{"compound": "NdMnGe2", "space_group": "Cmcm", "system": "germanium vacancy diffusion, path: the easiest", "method": "ML-r2SCAN on a learned potential's paths", "migration barrier [eV]": 0.7}
{"compound": "In8SbAs7", "space_group": "F-43m", "system": "migration of the indium interstitial, ion charge: 3, path: the easiest", "method": "ML-HSE06 on a learned potential's paths", "migration barrier [eV]": 0.7}
{"compound": "SrCuCr2", "space_group": "Cmcm", "system": "strontium vacancy diffusion, path: the easiest", "method": "ML-r2SCAN on a learned potential's paths", "migration barrier [eV]": 0.6}
{"compound": "Zr2AlB2", "space_group": "Cmmm", "system": "migration of the aluminum interstitial, path: the easiest", "method": "ML-r2SCAN on a learned potential's paths", "migration barrier [eV]": 0.6}